Surrogate-model predictions

When Pm-3n W(110) on Pm-3m FeCo(110) is calculated with estimated r2SCAN+rVV10, the work of separation is 4.87 J/m². When C2/c ZnSiO₃(110) grown on Pnma Sr₂Ge(100) is calculated with estimated r2SCAN+rVV10, the work of separation is 1.36 J/m². We ran estimated r2SCAN+rVV10 on Cmce CoGe₂(111) grown on P6/mmm VB₂(101̄2) and found that its work of separation is 3.22 J/m². We ran estimated r2SCAN+rVV10 on Fm3̄m Rh(110) grown on Cmcm Hf₃AlN(001) and found that its work of separation is 5.18 J/m².